Surrogate-model predictions

ML-HSE06 predicts that F on the N sublattice in the first coordination shell of Si at a site normally held by B in h-BN in P63/mmc has a pair binding energy (F_N(+2) + Si_B(+1) → F_N–Si_B(+3)) of -1.57 eV.

ML-predicted HSE06 predicts that Ti on the Hf sublattice adjacent to an extra Cu atom between lattice sites in baddeleyite-type HfO2 has a charge-neutral pair binding energy of 2.06 eV.